Rough figures, taken from calculations and perturbed at random

sapphire (Al2O3), Si-on-Al substitution adjacent to a single O vacancy by approximate HSE06 (remark: Si_Al–v_O(-3) can rearrange into a lower defect; Si_Al–v_O can rearrange into a lower defect; some electrons of Si_Al(-3) may be the host's own) -> fixed-charge binding energy (q = -3) 3.03 eV
m-HfO2, F on the O sublattice immediately neighbouring the Ca_Hf substitutional defect by approximate HSE06 -> binding energy with the Fermi level at the conduction band's bottom 1.15 eV
h-BN (space group P63/mmc), Mg in place of one B atom next to a vacant N site by approximate HSE06 -> fixed-charge binding energy for Mg_B(-1) + v_N(0) → Mg_B–v_N(-1) 3.78 eV
diamond cubic Si, substitutional nitrogen on the silicon sublattice beside an indium atom occupying a silicon site by approximate HSE06 -> Fermi-level-dependent binding energy at the conduction band's bottom 0.75 eV
α-quartz SiO2, N on the O sublattice with a single Mg atom replacing Si as its nearest neighbour by approximate HSE06 (remark: Mg_Si–N_O can rearrange into a lower defect; the host may rearrange around Mg_Si(+1); a lower state of Mg_Si(+1) may be missing) -> binding energy (attraction positive) for Mg_Si(+1) + N_O(+1) → Mg_Si–N_O(+2) 4.66 eV
4H-SiC (space group P63mc), interstitial H paired with the C_i defect at nearest-neighbour distance by approximate HSE06 -> binding energy for C_i(0) + H_i(+1) → C_i–H_i(+1) 3.24 eV
zinc-blende GaP, H_i defect as a nearest neighbour of a single Mg atom replacing Ga by approximate HSE06 -> binding energy with the Fermi level at the conduction band's bottom -0.03 eV
diamond, complex of a boron atom occupying a carbon site and an extra, interstitial carbon atom by approximate HSE06 -> binding energy for B_C(-1) + C_i(+1) + h⁺ → B_C–C_i(+1) 2.98 eV
C-type Sc2O3, Al on the Sc site next to F on the O site by approximate HSE06 -> binding energy (attraction positive) for Al_Sc(0) + F_O(0) → Al_Sc–F_O(0) -0.28 eV
wurtzite AlN (space group P63mc), Ti on the Al sublattice with Zr occupying one Al site as its nearest neighbour by approximate HSE06 -> charge-conserving binding energy for Ti_Al(-1) + Zr_Al(0) → Ti_Al–Zr_Al(-1) 1 eV
beta-Ga2O3, Mg occupying one Ga site paired with Si occupying one Ga site at nearest-neighbour distance by approximate HSE06 -> binding energy in the neutral charge state 3.96 eV
zinc-blende CdTe (space group F-43m), Na_Cd-V_Te complex by approximate HSE06 -> reaction energy gain for Na_Cd(-1) + v_Te(+2) → Na_Cd–v_Te(+1) 0.93 eV
germanium, S_Ge substitution next to a S_Ge substitution by approximate HSE06 -> charge-conserving binding energy for S_Ge(+1) + S_Ge(+1) → S_Ge–S_Ge(+2) 2.34 eV
bixbyite In2O3 (space group Ia-3), Ga replacing an In atom beside substitutional C on the O sublattice by approximate HSE06 -> binding energy associated with C_O(+2) + Ga_In(0) → C_O–Ga_In(+2) 0.81 eV
cubic BAs (space group F-43m), As occupying one B site in the first coordination shell of As on the B sublattice by approximate HSE06 -> binding energy with pair and constituents neutral 0.05 eV
2H-WSe2 (space group P63/mmc), Ta_W substitutional defect in the first coordination shell of N at a site normally held by Se by approximate HSE06 -> energy gain upon N_Se(0) + Ta_W(-1) + h⁺ → N_Se–Ta_W(0) 0.35 eV
rutile TiO2 (space group P42/mnm), nearest-neighbour configuration of substitutional Nb on the Ti site and a single H interstitial by approximate HSE06 (remark: sensitive to the host's soft mode) -> energy lowering upon pairing, Nb_Ti(0) + H_i(0) → Nb_Ti–H_i(0) 0.05 eV
rock-salt MgO, single N atom replacing O and an interstitial H atom on neighbouring sites by approximate HSE06 -> complex binding energy, N_O(-1) + H_i(-1) → N_O–H_i(-2) -0.24 eV
wurtzite ZnO, nearest-neighbor pair of N replacing an O atom and substitutional In on the Zn sublattice by approximate HSE06 -> fixed-charge binding energy for In_Zn(+1) + N_O(0) → In_Zn–N_O(+1) -0.03 eV
orthorhombic Si2N2O, nearest-neighbour pair of a vacant N site and one F atom in place of a host O atom by approximate HSE06 (remark: F_O–v_N can rearrange into a lower defect; v_N can rearrange into a lower defect) -> binding energy for E_F pinned at the conduction band's bottom -0.37 eV
wurtzite GaN, complex of substitutional aluminum on the gallium sublattice and an extra, interstitial nitrogen atom by approximate HSE06 -> stabilization energy of the pair in Al_Ga(0) + N_i(+1) → Al_Ga–N_i(+1) 0.15 eV
hexagonal La2O3 (space group P-3m1), O_i-O_i pair by approximate HSE06 -> complex binding energy with E_F at the conduction band's bottom 0.95 eV
m-ZrO2, complex of Sr in place of one Zr atom and a H_i interstitial by approximate HSE06 (remark: the host may rearrange around Sr_Zr–H_i(+2); a lower state of Sr_Zr–H_i(+2) may be missing; the host may rearrange around Sr_Zr(0)) -> energy lowering upon pairing, Sr_Zr(0) + H_i(+1) + h⁺ → Sr_Zr–H_i(+2) 0.38 eV
zinc-blende ZnSe (space group F-43m), vacancy of Se next to a vacancy of Se by approximate HSE06 -> charge-conserving binding energy for v_Se(0) + v_Se(+2) → v_Se–v_Se(+2) 0.24 eV
bixbyite Y2O3, one Zr atom in place of a host Y atom immediately neighbouring a vacancy left by a missing O atom by approximate HSE06 -> binding energy of the pair in charge state +3 -0.47 eV
zinc-blende GaAs (space group F-43m), boron in place of one gallium atom paired with substitutional zinc on the gallium sublattice by approximate HSE06 -> complex binding energy with E_F at the conduction band's bottom 0.38 eV
zinc-blende ZnS, Ag_Zn-V_S pair by approximate HSE06 -> pair binding energy for a Fermi level at the valence band's top 0.66 eV
HfZrO4 (space group Pc), La_Hf-La_Zr pair, an ordered alloy by approximate HSE06 -> binding energy (positive if they attract) (between neutral defects) 0.74 eV
fluorite CeO2, nearest-neighbor pair of a missing O atom and Sc at a Ce site by approximate HSE06 -> stabilization energy of the pair in Sc_Ce(-1) + v_O(+2) → Sc_Ce–v_O(+1) 1.11 eV
α-SnO (space group P4/nmm), K_Sn-Na_Sn pair by approximate HSE06 -> binding energy (positive if they attract) (K_Sn(-1) + Na_Sn(-1) → K_Sn–Na_Sn(-2)) 0.39 eV
rutile GeO2 (space group P42/mnm), gallium atom occupying a germanium site next to antimony substituting for germanium by approximate HSE06 -> binding energy evaluated at the conduction band's bottom 0.49 eV
zircon, ZrSiO4, La atom occupying a Zr site next to an Y_Zr substitution by approximate HSE06 -> binding energy (positive if they attract) (between neutral defects) 0.12 eV